{"compound": "tetragonal Ag₈In₂Al₄Hf", "space_group": "P4/mmm, No. 123", "method": "ML-DFT-r2SCAN", "resistivity times mean free path [×10⁻¹⁶ Ω m²]": 14.8}
{"compound": "orthorhombic AlPb₂Hf₂", "space_group": "Cmmm, No. 65", "method": "ML-DFT-r2SCAN", "resistivity times mean free path [×10⁻¹⁶ Ω m²]": 17.5}
{"compound": "orthorhombic InFe₂Sc", "space_group": "Pmma, No. 51", "method": "ML-DFT-r2SCAN", "resistivity times mean free path [×10⁻¹⁶ Ω m²]": 18.0}
{"compound": "tetragonal Pt₁₈Co₅FeZn₂Zr₂", "space_group": "P4/mmm, No. 123", "method": "ML-DFT-r2SCAN", "resistivity times mean free path [×10⁻¹⁶ Ω m²]": 16.5}
{"compound": "monoclinic Sc₆Sb₅Se", "space_group": "C2/m, No. 12", "method": "ML-DFT-r2SCAN", "resistivity times mean free path [×10⁻¹⁶ Ω m²]": 33.3}
{"compound": "FeCoNi4", "space_group": "Pmmm", "method": "ML-DFT-r2SCAN", "resistivity times mean free path [×10⁻¹⁶ Ω m²]": 7.6}
{"compound": "rhombohedral Hf₃Zn₃Te₂Pd₃Rh₆", "space_group": "R3, No. 146", "method": "ML-DFT-r2SCAN", "resistivity times mean free path [×10⁻¹⁶ Ω m²]": 28.2}
{"compound": "orthorhombic Ga₃Ca₂Ba", "space_group": "Cmmm, No. 65", "method": "ML-DFT-r2SCAN", "resistivity times mean free path [×10⁻¹⁶ Ω m²]": 16.2}
{"compound": "cubic Ru₇Sc₄Ge₆", "space_group": "Im3̄m, No. 229", "method": "ML-DFT-r2SCAN", "resistivity times mean free path [×10⁻¹⁶ Ω m²]": 22.5}
{"compound": "orthorhombic InY₂Sr", "space_group": "Pnma, No. 62", "method": "ML-DFT-r2SCAN", "resistivity times mean free path [×10⁻¹⁶ Ω m²]": 81}
{"compound": "La3Pd3Ag", "space_group": "C2/m", "method": "ML-DFT-r2SCAN", "resistivity times mean free path [×10⁻¹⁶ Ω m²]": 23.0}
{"compound": "orthorhombic Zn₃YSr", "space_group": "Cmcm, No. 63", "method": "ML-DFT-r2SCAN", "resistivity times mean free path [×10⁻¹⁶ Ω m²]": 16.6}
{"compound": "monoclinic Ag₂ZnZr₂", "space_group": "C2/c, No. 15", "method": "ML-DFT-r2SCAN", "resistivity times mean free path [×10⁻¹⁶ Ω m²]": 20.3}
{"compound": "tetragonal PtCu₁₂La₃", "space_group": "P4/mmm, No. 123", "method": "ML-DFT-r2SCAN", "resistivity times mean free path [×10⁻¹⁶ Ω m²]": 18.7}
{"compound": "Ag3Rh3Si8", "space_group": "F-43m", "method": "ML-DFT-r2SCAN", "resistivity times mean free path [×10⁻¹⁶ Ω m²]": 27.9}
{"compound": "La6GeTe5", "space_group": "C2/m", "method": "ML-r²SCAN+rVV10", "resistivity times mean free path [×10⁻¹⁶ Ω m²]": 22.2}
{"compound": "orthorhombic Zn₄AuSr", "space_group": "Cmcm, No. 63", "method": "ML-DFT-r2SCAN", "resistivity times mean free path [×10⁻¹⁶ Ω m²]": 14.0}
{"compound": "rhombohedral PtCoFe₆", "space_group": "R3̄m, No. 166", "method": "ML-DFT-r2SCAN", "resistivity times mean free path [×10⁻¹⁶ Ω m²]": 13.3}
{"compound": "NbVPd14", "space_group": "P4/mmm", "method": "ML-DFT-r2SCAN", "resistivity times mean free path [×10⁻¹⁶ Ω m²]": 12.8}
{"compound": "orthorhombic Al₆Ag₄Sc₅", "space_group": "Immm, No. 71", "method": "ML-DFT-r2SCAN", "resistivity times mean free path [×10⁻¹⁶ Ω m²]": 21.1}
{"compound": "tetragonal Ga₃AgCu₄Y₂", "space_group": "P4̄m2, No. 115", "method": "ML-DFT-r2SCAN", "resistivity times mean free path [×10⁻¹⁶ Ω m²]": 11.3}
{"compound": "BaRuSi", "space_group": "C2/m", "method": "ML-r²SCAN+rVV10", "resistivity times mean free path [×10⁻¹⁶ Ω m²]": 31.4}
{"compound": "hexagonal Sc₄GeC₂Ca", "space_group": "P6̄m2, No. 187", "method": "ML-DFT-r2SCAN", "resistivity times mean free path [×10⁻¹⁶ Ω m²]": 28.1}
{"compound": "tetragonal MgPt₃La₂Sb₄", "space_group": "P4̄m2, No. 115", "method": "ML-DFT-r2SCAN", "resistivity times mean free path [×10⁻¹⁶ Ω m²]": 33.5}
{"compound": "rhombohedral La₂RaTe₃", "space_group": "R3m, No. 160", "method": "ML-r²SCAN+rVV10", "resistivity times mean free path [×10⁻¹⁶ Ω m²]": 29.7}
{"compound": "rhombohedral YCs₂Fr₄Te₄", "space_group": "R3m, No. 160", "method": "ML-r²SCAN+rVV10", "resistivity times mean free path [×10⁻¹⁶ Ω m²]": 232}
{"compound": "tetragonal AgPb₂O₂F₂", "space_group": "I4/mmm, No. 139", "method": "ML-DFT-r2SCAN", "resistivity times mean free path [×10⁻¹⁶ Ω m²]": 39.9}
{"compound": "monoclinic In₃Al₂Mg₄", "space_group": "C2/m, No. 12", "method": "ML-DFT-r2SCAN", "resistivity times mean free path [×10⁻¹⁶ Ω m²]": 11.2}
{"compound": "hexagonal PtZr₆Sb₂", "space_group": "P6̄2m, No. 189", "method": "ML-DFT-r2SCAN", "resistivity times mean free path [×10⁻¹⁶ Ω m²]": 18.6}
{"compound": "tetragonal Pa₂BaTe₅", "space_group": "I4/mcm, No. 140", "method": "ML-r²SCAN+rVV10", "resistivity times mean free path [×10⁻¹⁶ Ω m²]": 108}
{"compound": "tetragonal Rh₆NiCr", "space_group": "P4/mmm, No. 123", "method": "ML-DFT-r2SCAN", "resistivity times mean free path [×10⁻¹⁶ Ω m²]": 6.22}
{"compound": "monoclinic CoNb₃B₇", "space_group": "P2/m, No. 10", "method": "ML-DFT-r2SCAN", "resistivity times mean free path [×10⁻¹⁶ Ω m²]": 16.7}